Formula, Theory, Remark, W_sep [J m-2]
bilayer CrTe2, ML-r2SCAN+rVV10, this method failed a lab check, 0.509